# Machine-learning estimates (not first-principles results)

crystal, theory, remark, result
P21/c LaVO4(010) on Pnnm RuP2(010), ML-r2SCAN+rVV10 with HSE06 band edges, -, VBO (LaVO4 − RuP2) -2.99 eV
tetragonal SrO2(001) on a tetragonal Ca3BN3(110) substrate, ML-r2SCAN+rVV10 with HSE06 band edges, -, VBO (SrO2 − Ca3BN3) -2.65 eV
"tetragonal CsAuCl3(100) on a cubic CuI(110) substrate, fit 2", ML-r2SCAN+rVV10 with HSE06 band edges, -, VBO (CsAuCl3 − CuI) -0.54 eV
hexagonal AlN(10-10) on a cubic GaAs(100) substrate, ML-r2SCAN+rVV10 with HSE06 band edges, -, VBO (AlN − GaAs) -2.42 eV
P-3m1 SnS2(0001) on F-43m TiCoSb(110), ML-r2SCAN+rVV10 with HSE06 band edges, -, VBO (SnS2 − TiCoSb) -0.97 eV
tetragonal BiOCl(001) on a CaFe2O4-type SrY2O4(100) substrate, ML-r2SCAN+rVV10 with HSE06 band edges, -, VBO (BiOCl − SrY2O4) -2.71 eV
trigonal MgI2(0001) on a pyrochlore Ca2Ta2O7(110) substrate, ML-r2SCAN+rVV10 with HSE06 band edges, -, VBO (MgI2 − Ca2Ta2O7) -1.06 eV
tetragonal LaCuOSe(100) on a hexagonal WS2(0001) substrate, ML-r2SCAN+rVV10 with HSE06 band edges, -, VBO (LaCuOSe − WS2) 0.76 eV
4H-CdBr2(0001) [4H polytype] on a cubic MnSe(100) substrate, ML-r2SCAN+rVV10 with HSE06 band edges, -, VBO (CdBr2 − MnSe) -3.25 eV
hexagonal InN(11-20) on a tetragonal BaTiO3(100) substrate, ML-r2SCAN+rVV10 with HSE06 band edges, -, VBO (InN − BaTiO3) 1.12 eV
C2221 BaNb2O6(001) on Pm-3m SrZrO3(110), ML-r2SCAN+rVV10 with HSE06 band edges, -, VBO (BaNb2O6 − SrZrO3) -0.57 eV
rock-salt NaI(100) on a cubic InSb(100) substrate, ML-r2SCAN+rVV10 with HSE06 band edges, -, VBO (NaI − InSb) -2.40 eV
Cm AlGa3N4(010) [wurtzite (11-20)] on I4/mmm CaO2(001), ML-r2SCAN+rVV10 with HSE06 band edges, -, VBO (AlGa3N4 − CaO2) 1.09 eV
rhombohedral CdCN2(01-12) on a trigonal BaMg2Sb2(0001) substrate, ML-r2SCAN+rVV10 with HSE06 band edges, -, VBO (CdCN2 − BaMg2Sb2) -1.64 eV
I-42d SiO2(100) on F-43m InAs(110), ML-r2SCAN+rVV10 with HSE06 band edges, -, VBO (SiO2 − InAs) -4.01 eV
rhombohedral GaBO3(10-11) on an orthorhombic PbBr2(001) substrate, ML-r2SCAN+rVV10 with HSE06 band edges, -, VBO (GaBO3 − PbBr2) -1.72 eV
trigonal La2O3(0001) on a tetragonal BiOF(001) substrate, ML-r2SCAN+rVV10 with HSE06 band edges, -, VBO (La2O3 − BiOF) 0.92 eV
Fm-3m HgF2(110) on P-4m2 CdZnTe2(100) [zincblende (110)], ML-r2SCAN+rVV10 with HSE06 band edges, -, VBO (HgF2 − CdZnTe2) -2.56 eV
P4/nmm LaOCl(001) on P42/mnm TiO2(110), ML-r2SCAN+rVV10 with HSE06 band edges, -, VBO (LaOCl − TiO2) -0.07 eV
"Cmc21 Ag2GeS3(110) on F-43m CdSe(100), fit 3", ML-r2SCAN+rVV10 with HSE06 band edges, -, VBO (Ag2GeS3 − CdSe) 0.11 eV
C2/m Ca3V2O8(100) on I-42m Cu2CdGeSe4(001), ML-r2SCAN+rVV10 with HSE06 band edges, -, VBO (Ca3V2O8 − Cu2CdGeSe4) -3.15 eV
trigonal SrZn2As2(10-11) on a spinel MgSc2S4(100) substrate, ML-r2SCAN+rVV10 with HSE06 band edges, -, VBO (SrZn2As2 − MgSc2S4) 2.31 eV
antifluorite Na2O(111) on a tetragonal BaSe3(100) substrate, ML-r2SCAN+rVV10 with HSE06 band edges, -, VBO (Na2O − BaSe3) 0.64 eV
"cubic KCl(110) on a pyrochlore Gd2Sn2O7(110) substrate, fit 2", ML-r2SCAN+rVV10 with HSE06 band edges, 4f levels left out, VBO (KCl − Gd2Sn2O7) -0.55 eV